Compound	Space group	System	Method	Remark	Transition level above valence band (0/-1) [eV]
ErBi2O4Cl	P4/mmm	Ge on Bi's site	ML-hybrid DFT (HSE06)	further charges may be stable; 4f levels left out	1.74
YGaBi₂Mo₂O₁₂	P1, No. 1	carbon dopant on a bismuth site	ML-DD-RSH-CAM	further charges may be stable	3.79
LiHo₃Ge₂O₈F₂	C2/c, No. 15	vacant fluorine site	ML-DD-RSH-CAM	further charges may be stable; 4f levels left out	7.37
Ge4Se3S	P-1	Se vacancy	ML-DD-RSH-CAM	further charges may be stable	0.91
CsPa(PO₄)₂	P-3, No. 147	vacant cesium site	ML-r2SCAN with HSE06 band edges	further charges may be stable	1.31
CaGa2As2	R-3m	interstitial Cu	ML-hybrid DFT (HSE06)	further charges may be stable	0.35
Cu₃VSe₄	P-43m, No. 215	platinum dopant on a selenium site	ML-r2SCAN with HSE06 band edges	further charges may be stable	0.99
GdZnPSe	P4/nmm, No. 129	scandium dopant on a gadolinium site	ML-r2SCAN with HSE06 band edges	further charges may be stable	1.18
BaNa₄CdO₄	Cmc2₁, No. 36	carbon dopant on an oxygen site	ML-hybrid DFT (HSE06)	further charges may be stable	2.92
Rb₂Te₃	Immm, No. 71	fluorine dopant on a tellurium site	ML-r2SCAN+rVV10 with HSE06 band edges	further charges may be stable	0.55
Mg₂SnSiP₄	I-4, No. 82	antimony dopant on a silicon site	ML-hybrid DFT (HSE06)	further charges may be stable	2.08
MgUO₄·H₂O	P-1, No. 2	hydrogen interstitial	ML-hybrid DFT (HSE06)	further charges may be stable	3.95
ordered InAs₀.₅P₀.₅	R3m, No. 160	carbon dopant on a phosphorus site	ML-r2SCAN+rVV10 with HSE06 band edges	further charges may be stable	0.02
Ba₂Y(SiO₃)₂F₃	Pm, No. 6	vacant fluorine site	ML-r2SCAN with HSE06 band edges	further charges may be stable	5.89
SrNiF6	R-3m	S on F's site	ML-r2SCAN with HSE06 band edges	further charges may be stable	3.66
ordered CdTe₀.₇₅S₀.₂₅	Pmm2, No. 25	nitrogen dopant on a sulfur site	ML-hybrid DFT (HSE06)	further charges may be stable	0.04
ZnGa₂O₄	Fd-3m, No. 227	nitrogen dopant on an oxygen site	ML-r2SCAN with HSE06 band edges	further charges may be stable	2.14
MgGeN₂	I-42d, No. 122	carbon dopant on a nitrogen site	ML-hybrid DFT (HSE06)	further charges may be stable	1.97
BaYAgTe₃	Cmcm, No. 63	potassium dopant on a barium site	ML-r2SCAN+rVV10 with HSE06 band edges	further charges may be stable	0.00
Ca₂Al₂Te₅	Fmmm, No. 69	calcium-on-aluminum antisite	ML-hybrid DFT (HSE06)	further charges may be stable	0.21
GaAlO3	C2/m	Mg on Ga's site	ML-r2SCAN with HSE06 band edges	further charges may be stable	1.51
CuGaTeSe	Cc, No. 9	vacant copper site	ML-hybrid DFT (HSE06)	further charges may be stable	0.03
Zn₂SiO₄ phase II	-	lithium dopant on a zinc site	ML-DD-RSH-CAM	further charges may be stable	2.40
WMo3S8	P-6m2	Mo vacancy	ML-r2SCAN+rVV10 with HSE06 band edges	further charges may be stable	0.41